Properties predicted by machine learning for possibly hypothetical materials (not first-principles results)

Calculations on Rh$_{2}$Ir$_{4}$Zn$_{9}$Mg$_{2}$Ca (I4$_{1}$22, #98) with ML-r2SCAN yield a predicted band gap of 0.00 eV.
Calculations on Ag$_{3}$Cu$_{4}$PbS$_{12}$ (Im$\bar{3}$, #204) with ML-r2SCAN yield a predicted band gap of 0.00 eV.
With ML-r2SCAN+U, we obtain for the (10$\bar{1}$2) GdAs$_{2}$O$_{6}$ surface (P$\bar{3}$1m, #162) a surface energy γ of 0.52 J m-2.
With ML-r2SCAN with hybrid band edges, we obtain for amorphous AlGaO3 on monolayer WS2 (remark: a learned potential made the glass; this method failed a lab check) a conduction band offset (CBO, AlGaO$_{3}$ minus WS$_{2}$) of 0.57 eV.
Calculations on the 1T-TaSe$_{2}$/PdSe$_{2}$ monolayer junction with ML-r2SCAN+rVV10 with HSE06 band edges (remark: this method failed a lab check) yield an electron injection barrier of 1.29 eV.
With ML-r2SCAN, we obtain for BaTi(PO4)2 (P21/c) a high-frequency dielectric constant of 3.23.
With ML-r2SCAN+U, we obtain for Mn$_{4}$LuO$_{8}$ (Cm, #8) an enthalpy of formation of -2.32 eV atom⁻¹.
With ML-r2SCAN with HSE06 band edges, we obtain for a Bi-site vacancy in thallium bismuth selenide (R$\bar{3}$m, #166) (remark: further charges may be stable) an acceptor level (0/-) above E$_{v}$ of 0.00 eV.
With ML-r2SCAN+U, we obtain for UFrCl$_{6}$ (R$\bar{3}$, #148) (remark: without LO-TO splitting) an ω$_{max}$(Γ) of 320 cm⁻¹.
Calculations on non-crystalline La–N–H (60 at.% La, 14 at.% N and 26 at.% H, 2.355 g/cc) with ML-r2SCAN (remark: a learned potential made the glass) yield an ε(0) of 17.8.
Calculations on BaCu2Si2O7 (Pnma) with ML-r2SCAN and HSE06 yield an ε$_{s}$ of 8.2.
Calculations on a LaGa$_{2}$/Si(110) Schottky contact, with segregated Cl with ML-r2SCAN with HSE06 band edges (remark: this method failed a lab check) yield an electron injection barrier of 0.45 eV.